Zn12TiS13 (I-4) by ML-HSE06 => energy of formation -1.0 eV per atom
Rb2GdYO4 (rubidium gadolinium yttrium oxide) (P2/m, no. 10) by ML-r2SCAN+rVV10 => energy of formation -3.0 eV per atom
TiAl3 (Pm-3m) by ML-PBEsol => energy of formation -0.4 eV per atom
UWO5 (P2221) by ML-r2SCAN => energy of formation -2.9 eV per atom
AcPt2In intermetallic (P63/mmc, no. 194) by ML-r2SCAN+rVV10 => energy of formation -1.0 eV per atom
Y2PdGe (yttrium palladium germanide) (Amm2, no. 38) by ML-r2SCAN => energy of formation -1.0 eV per atom
Mg6Pd5Pt (Cmmm) by ML-r2SCAN => energy of formation -0.8 eV per atom
Sr2In6Ga3 intermetallic (P2/m, no. 10) by ML-r2SCAN => energy of formation -0.3 eV per atom
HfNbNi intermetallic (I4mm, no. 107) by ML-r2SCAN => energy of formation -0.2 eV per atom
Na2MnAt2Br2 (Cmmm, no. 65) by ML-r2SCAN+U+rVV10 => energy of formation -1.3 eV per atom
ZrPt4Au intermetallic (F-43m, no. 216) by ML-r2SCAN => energy of formation -0.7 eV per atom
Gd3PdAs (gadolinium palladium arsenide) (Pnma, no. 62) by ML-r2SCAN+rVV10 => energy of formation -1.0 eV per atom